Estimates, from a fitted model

Under ambient conditions, Ca3TbNi6As7 has an ML-estimated Debye temperature θ_D of 224 kelvin.
Under ambient conditions, Na<sub>3</sub>Nb<sub>2</sub>S<sub>11</sub> has an ML-estimated Debye temperature θ_D of 183 kelvin.